amorphous Ba43La39Si18 oxide by ML-r²SCAN+rVV10 (remark: a learned potential made the glass) => density 5.4 g cm⁻³
amorphous Si57W43 oxynitride with 81% N by ML-r²SCAN+rVV10 (remark: a learned potential made the glass) => density 6.1 g cm⁻³
amorphous Si46Al44Cr10 oxide by ML-r²SCAN+rVV10 (remark: a learned potential made the glass) => density 2.7 g cm⁻³
amorphous Hf54Mo21Al17La8 oxide by ML-r²SCAN+rVV10 (remark: a learned potential made the glass) => density 7.3 g cm⁻³
amorphous 69.5Y2O3-21Ta2O5-9.5ZrO2 (mol%) by ML-r²SCAN+rVV10 (remark: a learned potential made the glass) => density 6.1 g cm⁻³
amorphous 92.3Ta2O5-7.7SiO2 (mol%) by ML-r²SCAN+rVV10 (remark: a learned potential made the glass) => density 7.3 g cm⁻³
amorphous Al20As8Se72 by ML-r²SCAN+rVV10 (remark: a learned potential made the glass) => density 4.1 g cm⁻³
amorphous Fe68W25Ta7 by ML-r2SCAN (remark: a learned potential made the glass) => density 12.1 g cm⁻³